# Values estimated by a neural network for known or invented materials (not first-principles results)

ML-r2SCAN gives the (Rh_Nb + Nb_Rh) defect complex in NbRhGa [P-62m] (charge: 0) an energy to exchange two nearby atoms of 1.50 eV.